Machine-learning estimates for possibly hypothetical materials (not calculations)

Crystal & Space group & Case & Functional & Remark & Result \\
\hline
rhombohedral NiS(022̄1)/rhombohedral As₂Se₃(0001) interface & - & - & ML-r²SCAN+rVV10 & this method failed a lab check & W_sep 0.44 J/m2 \\
NaLiBi2S2Se2 & R-3m & - & ML-r²SCAN+rVV10 & - & rigidity modulus 26.6 GPa \\
GaSb₂Zr₆ & P6̄2m & - & ML-r²SCAN & - & B_0 117 GPa \\
S₃Te₃(213̄1) surface & R3 & - & ML-r²SCAN+rVV10 & - & surface formation energy 0.24 J/m2 \\
Li3TmSi2O7 & P63 & - & ML-r²SCAN & - & formation enthalpy -3.05 eV atom⁻¹ \\
O₄PW & P2₁/c & - & ML-HSE06 & - & predicted bandgap 2.80 eV \\
HfGaAl & Imma & - & ML-r²SCAN & - & rigidity modulus 97 GPa \\
melt-quenched amorphous La-Si-O (cation ratio La:Si = 62:38) & - & - & ML-HSE06 & a learned potential made the glass & predicted band gap including tail states 5.50 eV \\
HfSe₃Zr₂ & P3̄m1 & - & ML-PBEsol with spin–orbit coupling & - & room-temperature resistivity 54 micro-ohm cm \\
FrCuRb10Se16 & P-4m2 & (110) surface & ML-r²SCAN & - & IP 3.57 eV \\
Ag₂Cu₅Pd₂(201) surface & C2/m & - & ML-RPBE & - & RPBE E_ad(CH₃) 1.13 eV \\
Co(101̄0)–single-layer Bi₂Se₃ interface & - & - & ML-r²SCAN+rVV10 & - & unrelaxed work of separation W_sep 3.24 J/m2 \\